According to ML-DFT (r2SCAN), a neutral vacant scandium site in Sc2ZnSn in P4/mmm (Sc-rich conditions) has an E_form of 1.4 eV. At the ML-DFT (r2SCAN) level, a neutral O vacancy in SrCd2O3 in Pmmn (O-rich) shows an E_form of 3.4 eV. According to ML-DFT (r2SCAN), a neutral vacant oxygen site in MgZrNb2O8 in P2 (O-rich conditions) has an E_form of 6.0 eV. At the ML-DFT (r2SCAN) level, a neutral vacant bismuth site in Co2CuBi in Fm-3m (Bi-rich conditions) shows an E_form of 0.5 eV.